Machine-learning estimates for materials that may not exist (not simulated directly)

ML-r²SCAN+rVV10 run on B2 In1 Mo1 Nb1 (Cmcm) finished: formation enthalpy = -0.44 eV per atom